These calculated values have been blurred a little, so none is exact

Calculations on Hf on Si's site next to P on Si's site in β-Si3N4 with approximate HSE06 yield a charge transition level (+1/-1) below the conduction band minimum of 2.03 eV.